Surrogate-model predictions

sodium tantalate (010) (orthorhombic perovskite structure) with an indium(101) overlayer
functional: ML-predicted r²SCAN+rVV10
remark: this method failed a lab check: a work of adhesion's change between two substrates
work of separation: 0.51 J/m²

zirconium(0001)/magnesium stannide (110) interface
functional: ML-predicted r²SCAN+rVV10
remark: this method failed a lab check: work of separation
work of separation: 2.13 J/m²

SrMg(100)/cobalt monosilicide (100) interface
functional: ML-predicted r²SCAN+rVV10
work of separation: 2.58 J/m²

bismuth oxytelluride (101)/CaZnF₄(112) interface
functional: ML-predicted r²SCAN+rVV10
work of separation: 0.44 J/m²

B₁₃C₂(0001)/SrAg₅(112̄1) interface
functional: ML-predicted r²SCAN+rVV10
work of separation: 2.42 J/m²

scandium monogermanide (111)/titanium carbide (100) interface
functional: ML-predicted r²SCAN+rVV10
work of separation: 1.79 J/m²

C-terminated ditungsten carbide (110) (ζ-Fe2N structure) with a nickel(111) overlayer
functional: ML-predicted r²SCAN+rVV10
remark: this method has passed no lab check, and failed one on pairs that react
work of separation: 3.53 J/m²

AuSn(101̄1)/gold(100) interface
functional: ML-predicted r²SCAN+rVV10
work of separation: 1.9 J/m²

P21/m Pt6Si5(001) on P6/mmm MgB2(10-10)
functional: ML-predicted r²SCAN+rVV10
work of separation: 3.51 J/m²

hexagonal cobalt(101̄1)/copper aluminum disulfide (101) interface
functional: ML-predicted r²SCAN+rVV10
remark: this method failed a lab check: work of separation
work of separation: 1.81 J/m²

trititanium aluminide (101̄0)/magnesium telluride (101̄0) interface
functional: ML-predicted r²SCAN+rVV10
remark: this method failed a lab check: work of separation
work of separation: 1.53 J/m²

Im-3m V(110) on Pm-3m K3OI(110)
functional: ML-predicted r²SCAN+rVV10
remark: this method failed a lab check: work of separation
work of separation: 0.37 J/m²

titanium diantimonide (110)/aluminum niobate (001) interface
functional: ML-predicted r²SCAN+rVV10
remark: this method failed a lab check: work of separation
work of separation: 0.4 J/m²

samarium oxysulfide (0001)/magnesium bromide (0001) interface
functional: ML-predicted r²SCAN+rVV10
work of separation: 0.36 J/m²

vanadium diboride (101̄2)/Cu₂CdSnTe₄(001) interface
functional: ML-predicted r²SCAN+rVV10
remark: this method failed a lab check: work of separation
work of separation: 2.07 J/m²

Sr₃As₄(110)/magnesium oxide (100) interface
functional: ML-predicted r²SCAN+rVV10
work of separation: 0.45 J/m²

tantalum nitride (101̄1) [P6̄2m]/Cr₃C(010) interface
functional: ML-predicted r²SCAN+rVV10
work of separation: 4.68 J/m²

Nb₃S₄(101̄0)/MnIr(112) interface
functional: ML-predicted r²SCAN+rVV10
work of separation: 2.24 J/m²

lanthanum gallate (110)/chromia(011̄2) interface
functional: ML-predicted r²SCAN+rVV10
work of separation: 1.92 J/m²

TbZn(100)/BaHfN₂(001) interface
functional: ML-predicted r²SCAN+rVV10
remark: this method failed a lab check: work of separation
work of separation: 1.4 J/m²

rhombohedral copper aluminum oxide (011̄2)/barium hydride (001) interface
functional: ML-predicted r²SCAN+rVV10
work of separation: 0.7 J/m²

Ti₂AlC(0001)/Pd₅B₂(100) interface
functional: ML-predicted r²SCAN+rVV10
work of separation: 4.49 J/m²

lithium(110)/hexagonal yttrium disilicide (112̄0) interface
functional: ML-predicted r²SCAN+rVV10
work of separation: 1.5 J/m²

dicalcium germanide (001)/potassium fluoride (100) interface
functional: ML-predicted r²SCAN+rVV10
work of separation: 0.38 J/m²